Predictions of a model fitted to DFT for real and hypothetical materials (not calculations):

KPoRbSe4 in Cm was studied in ML-r2SCAN+rVV10, where its mean electron mass equals 0.39 electron masses.
Within ML-r2SCAN+rVV10, KGaBr4 in P2/c is found to have a mean electron mass of 0.54 electron masses.
Cs2O5Se2 in C2 was studied in ML-r2SCAN+rVV10, where its mean electron mass equals 2.41 electron masses.
K3O4Ta in C2/c was studied in ML-DFT (r2SCAN), where its mean electron mass equals 0.56 electron masses.